Estimated by a model fitted to DFT

Crystal; Case; Method; Remark; Result
m-HfO2; single O vacancy and Si occupying one O site on neighbouring sites; ML-predicted HSE06; shallow levels aren't counted; +8/+6 level relative to the VBM 1.27 eV
alpha-GaN; complex of the Y_Ga substitutional defect and the N vacancy at nearest-neighbour separation; ML-HSE06; -; binding energy of the neutral pair 0.85 eV